Estimated by a model fitted to DFT

NdMg2(111)/hexagonal MoTe2(0001) junction by surrogate r²SCAN+rVV10 (remark: this method failed a lab check: work of separation) => work of separation 1.27 J/m²
Li(100)/Th2N2Te(101) junction by surrogate r²SCAN+rVV10 (remark: this method failed a lab check: work of separation) => work of separation 1.1 J/m²
Na2PtO2(011)/B(01-12) junction by surrogate r²SCAN+rVV10 => work of separation 2.66 J/m²
Cu(001) on LaB6(111) (calcium hexaboride structure) by surrogate r²SCAN+rVV10 (remark: this method has passed no lab check, and failed one on pairs that react) => work of separation 2.15 J/m²
SrHg(110)/ZrSe3(001) junction by surrogate r²SCAN+rVV10 (remark: this method failed a lab check: work of separation) => work of separation 1.67 J/m²
TbHg(110)/Ta2N(0001) junction by surrogate r²SCAN+rVV10 => work of separation 3.44 J/m²
In(101) on K-ended KMgF3(001) (cubic perovskite structure) by surrogate r²SCAN+rVV10 (remark: this method failed a lab check: a work of adhesion's change between two substrates) => work of separation 0.27 J/m²
Ti3AlN(100)/cubic C(100) junction by surrogate r²SCAN+rVV10 (remark: this method failed a lab check: work of separation) => work of separation 5.47 J/m²
YGe3(001)/PtTe2(0001) junction by surrogate r²SCAN+rVV10 => work of separation 0.91 J/m²
rhombohedral GeTe(11-20)/YF3(010) junction by surrogate r²SCAN+rVV10 => work of separation 0.26 J/m²
ThN(100)/NdMg2(110) junction by surrogate r²SCAN+rVV10 => work of separation 1.67 J/m²
Ru7B3(10-10)/NbPd3(001) junction by surrogate r²SCAN+rVV10 => work of separation 4.97 J/m²
Mo(110) on a VB(111) substrate by surrogate r²SCAN+rVV10 (remark: this method has passed no lab check, and failed one on pairs that react) => work of separation 5.2 J/m²
Li2Te(111)/CaIn2P2(10-12) junction by surrogate r²SCAN+rVV10 => work of separation 0.56 J/m²
In(101) on a Sr-ended SrHfO3(101) substrate by surrogate r²SCAN+rVV10 (remark: this method failed a lab check: a work of adhesion's change between two substrates) => work of separation 0.71 J/m²
NaBr(110)/KTaO3(100) junction by surrogate r²SCAN+rVV10 => work of separation 0.38 J/m²
Ni3P(110)/PdAs2(100) junction by surrogate r²SCAN+rVV10 => work of separation 1.99 J/m²
Pm-3m YbPd(110) on C2/m Lu2Si2O7(110) by surrogate r²SCAN+rVV10 (remark: this method failed a lab check: work of separation) => work of separation 1.26 J/m²
Cu2CdSnTe4(101)/TlF3(010) junction by surrogate r²SCAN+rVV10 => work of separation 1.11 J/m²
P63/mmc Ti2AlC(0001) on R-3m B13C2(01-15) by surrogate r²SCAN+rVV10 => work of separation 4.89 J/m²
Sc5Si3(10-10)/SrPd2(110) junction by surrogate r²SCAN+rVV10 => work of separation 3.32 J/m²
InS(010)/Bi2In4S9(001) junction by surrogate r²SCAN+rVV10 => work of separation 0.77 J/m²
Cu(100)/MgSiN2(010) junction by surrogate r²SCAN+rVV10 (remark: this method failed a lab check: work of separation) => work of separation 1.67 J/m²
orthorhombic BaTiO3(100)/Na2O(111) junction by surrogate r²SCAN+rVV10 => work of separation 1.25 J/m²
TiAl(101) on an YVO4(100) substrate by surrogate r²SCAN+rVV10 (remark: this method failed a lab check: a work of adhesion's change between two substrates) => work of separation 1.6 J/m²
ZrRu(100)/CrO2(100) junction by surrogate r²SCAN+rVV10 => work of separation 4.41 J/m²
P-3m1 BaMg2As2(10-11) on Fm-3m SrS(100) by surrogate r²SCAN+rVV10 => work of separation 0.84 J/m²
ZrIr3(110)/HoAs(100) junction by surrogate r²SCAN+rVV10 => work of separation 3.1 J/m²
Tl(0001) on HfO2(001) (baddeleyite structure) by surrogate r²SCAN+rVV10 (remark: this method failed a lab check: a work of adhesion's change between two substrates) => work of separation 0.56 J/m²
HfTe5(021)/ZrTe(10-11) junction by surrogate r²SCAN+rVV10 => work of separation 1.55 J/m²
Pnma BiF3(010) on P63/mmc BN(0001) by surrogate r²SCAN+rVV10 => work of separation 0.28 J/m²
I4/mmm MoSi2(101) on P-1 HfZrO4(001) [baddeleyite (001)] by surrogate r²SCAN+rVV10 (remark: this method failed a lab check: work of separation) => work of separation 1.4 J/m²